# ML estimates for possibly hypothetical materials (not calculations)

When MnTeO4 in Imma, #74 is calculated with ML-r2SCAN+U and HSE06, the absolute infrared intensity of the most intense band is 789 km/mol.